Surrogate-model predictions for known or invented materials.

Sr2LiZr3TiGa2 (space group C2/c) / ML-DFT-r2SCAN / interband ε2 (5 eV) 5.06
La10Te5As4Pt6 (space group P4/mmm) / ML-DFT-r2SCAN / interband ε2 (5 eV) 9.5